Machine-learning estimates, not calculations

## P63/mmc titanium(10-11) on a P63/mmc boron nitride (0001) substrate
ML-estimated r²SCAN+rVV10 results
remark: this method failed a lab check: work of separation
work of separation: 1.02 J/m²

## I4/mcm rubidium azide (112) on an I41/amd hafnium silicate (110) substrate
ML-estimated r²SCAN+rVV10 results
work of separation: 0.61 J/m²

## Fd-3m YNi2(110) on a P63/mmc holmium(10-11) substrate
ML-estimated r²SCAN+rVV10 results
work of separation: 3.27 J/m²

## P-421m BaS3(100) on P21 Te2O5(10-1)
ML-estimated r²SCAN+rVV10 results
work of separation: 0.81 J/m²

## Pnma molybdenum digermanide (001) on a C2/m Ni3Sn4(20-1) substrate
ML-estimated r²SCAN+rVV10 results
work of separation: 2.51 J/m²

## R-3m MgB9N(01-15) on a Fd-3m carbon(100) substrate
ML-estimated r²SCAN+rVV10 results
work of separation: 4.66 J/m²

## Pm-3m LaPb3(111) on a Cmcm barium zinc oxysulfide (110) substrate
ML-estimated r²SCAN+rVV10 results
remark: this method failed a lab check: work of separation
work of separation: 1.08 J/m²

## Pm-3m TmTl(111) on an Im-3m cesium(100) substrate
ML-estimated r²SCAN+rVV10 results
work of separation: 0.84 J/m²

## F-43m NiMnSb(100) on a P-62m tantalum nitride (10-10) substrate
ML-estimated r²SCAN+rVV10 results
work of separation: 3.4 J/m²

## P63/mmc zirconium(0001) on a P4/nmm thulium oxyiodide (001) substrate
ML-estimated r²SCAN+rVV10 results
remark: this method failed a lab check: work of separation
work of separation: 0.98 J/m²

## Bi(0001) on Al-ended Ta2AlC(0001) (211 MAX structure)
ML-estimated r²SCAN+rVV10 results
remark: this method has passed no lab check, and failed one on pairs that react
work of separation: 1.04 J/m²

## Fm-3m niobium carbide (100) on a P63/mmc PtSb(10-11) substrate
ML-estimated r²SCAN+rVV10 results
work of separation: 1.99 J/m²

## I4/mmm tungsten disilicide (001) on a P42/mnm tin dioxide (100) substrate
ML-estimated r²SCAN+rVV10 results
remark: this method failed a lab check: work of separation
work of separation: 2.69 J/m²

## P21/c tantalum oxynitride (100) on an I4/mmm Ba4Sb2O(001) substrate
ML-estimated r²SCAN+rVV10 results
work of separation: 0.97 J/m²

## Fm-3m Co2MnGa(110) on a Fm-3m rubidium oxide (110) substrate
ML-estimated r²SCAN+rVV10 results
remark: this method failed a lab check: work of separation
work of separation: 1.37 J/m²

## P-43m Cu3VS4(110) on a R3c bismuth ferrite (11-20) substrate
ML-estimated r²SCAN+rVV10 results
work of separation: 1.06 J/m²